ML-DFT (r2SCAN) predicts that a (30-2)-oriented CdCa4O5 surface (#12) has an ionization energy of 4.4 eV.
ML-r2SCAN+rVV10 gives a (11-1)-oriented ordered Sr3Sb1.5As0.5 surface (#14) an ionization energy of 3.2 eV.
ML-r2SCAN+rVV10 predicts that a (100)-oriented Tl2SeHI surface (#11) has an ionization energy of 5.2 eV.
ML-DFT (r2SCAN) predicts that the (102) surface of Ag14Sn2Se9 (P-1) has an ionization energy of 5.2 eV.
ML-DFT (r2SCAN) gives the (110) surface of Fe2WO6 (P42/mnm) an ionization energy of 7.3 eV.
ML-r2SCAN+rVV10 gives a (101)-oriented RaSe2 surface (#139) an ionization energy of 4.7 eV.
ML-r2SCAN+rVV10 predicts that a (100)-oriented CdBrF surface (#129) has an ionization energy of 7.2 eV.
ML-DFT (r2SCAN) gives a (01-12)-oriented IrSiO4 surface (#152) an ionization energy of 6.7 eV.
ML-r2SCAN+rVV10 gives a (0001)-oriented CaSiO3 surface (#148) an ionization energy of 3.5 eV.
ML-DFT (r2SCAN) gives a (001)-oriented AgLaHgSeS2 surface (#62) an ionization energy of 5.8 eV.
ML-r2SCAN+rVV10 gives a (11-20)-oriented AlAgS2 surface (#156) an ionization energy of 6.1 eV.
ML-DFT (r2SCAN) gives the (010) surface of TlSnOF (Pna21) an ionization energy of 5.0 eV.
ML-r2SCAN+rVV10 gives a (001)-oriented Al3YSi2C5 surface (#4) an ionization energy of 3.9 eV.
ML-DFT (r2SCAN) predicts that the (100) surface of KRbSb2W2O12 (P2/c) has an ionization energy of 5.2 eV.
ML-r2SCAN+rVV10 gives a (010)-oriented ZnN6 surface (#14) an ionization energy of 6.9 eV.
ML-r2SCAN+rVV10 predicts that the (010) surface of Rb2CdSiS4 (Pc) has an ionization energy of 4.9 eV.
ML-DFT (r2SCAN) predicts that a (11-1)-oriented C10H7ClN4O7 surface (#2) has an ionization energy of 6.5 eV.
ML-r2SCAN+U+rVV10 predicts that the (11-2) surface of Ta3Ag10F25 (C2/c) has an ionization energy of 6.8 eV.
ML-DFT (r2SCAN) gives a (110)-oriented HgGd2Se4 surface (#122) an ionization energy of 5.9 eV.
ML-r2SCAN+rVV10 gives a (0001)-oriented LaZn2LiS4 surface (#164) an ionization energy of 5.1 eV.
ML-DFT (r2SCAN) predicts that the (010) surface of PtTa7Nb7WO40 (Cm) has an ionization energy of 7.4 eV.
ML-DFT (r2SCAN) predicts that the (011) surface of Rb4CaBi2 (P21/c) has an ionization energy of 2.3 eV.
ML-DFT (r2SCAN) predicts that the (010) surface of LiBSe2 (Pna21) has an ionization energy of 5.9 eV.
ML-DFT (r2SCAN) predicts that a (011)-oriented NbPr2KO6 surface (#14) (remark: 4f levels left out) has an ionization energy of 4.2 eV.
ML-DFT (r2SCAN) gives a (001)-oriented Nb2TaN5 surface (#63) an ionization energy of 5.6 eV.
ML-r2SCAN+U predicts that a (31-1)-oriented MnLaTeO6 surface (#15) has an ionization energy of 5.7 eV.
ML-DFT (r2SCAN) gives a (110)-oriented Nb2MgO6 surface (#136) an ionization energy of 7.7 eV.
ML-DFT (r2SCAN) predicts that the (010) surface of BaHgTe2 (Pca21) has an ionization energy of 5.6 eV.
ML-DFT (r2SCAN) predicts that the (021) surface of LaTiNbO6 (P2/m) has an ionization energy of 7.1 eV.
ML-DFT (r2SCAN) gives a (10-1)-oriented Ga3Zn3N5 surface (#2) an ionization energy of 4.7 eV.
ML-r2SCAN+U gives the (10-1) surface of Li4CoSiO6 (C2) an ionization energy of 5.8 eV.
ML-DFT (r2SCAN) predicts that a (102)-oriented SnAl2Se surface (#122) has an ionization energy of 4.9 eV.